Values estimated by a neural network (not first-principles results).

CaSrMgTeO6 [F-43m] | ML-r2SCAN meta-GGA | E_form: -2.50 eV/atom
Li2Sr2Al(PO4)3 [P-1] | ML-r2SCAN meta-GGA | shear modulus μ: 46.2 GPa
monolayer PtSe2 on 1T-TaSe2 | ML-r2SCAN+rVV10 | unrelaxed interfacial cleavage energy: 0.29 J/m²
Ba0.5Pb0.5SnO3/Ca0.5Pb0.5Hf0.25Ge0.75O3 on NdScO3(001) | an ML model of a dielectric-dependent hybrid + spin-orbit coupling (remark: this method failed a lab check) | CBM of Ca0.5Pb0.5Hf0.25Ge0.75O3 relative to Ba0.5Pb0.5SnO3: 1.08 eV
bixbyite-structured yttrium oxide (110) covered by cobalt(0001) | ML-r2SCAN+rVV10 with HSE06 band edges | barrier height ΦBn: 2.29 eV
MgScInS3 [Cmcm] | ML-HSE06 hybrid DFT | high-frequency dielectric constant: 6.69
amorphous Ta0.47La0.27Al0.26O1.97 | ML-r2SCAN meta-GGA (remark: a learned potential made the glass) | ΔE_form: -3.23 eV/atom
KBa3Cu3P3 [R3m] | ML-r2SCAN+rVV10 | ωp: 2.09 eV